YAu₂Zn [#166]; ML-r2SCAN; estimated band gap: 0.0 eV
NbPdMg₂ [#11]; ML-r2SCAN; estimated band gap: 0.0 eV
Fe₉Sc₂Ge₄F₂₄ [#147]; ML-r2SCAN+D4; estimated band gap: 0.6 eV
Rb₃AgW₃Au₂Se₁₂ [#173]; ML-r2SCAN+rVV10; estimated band gap: 1.6 eV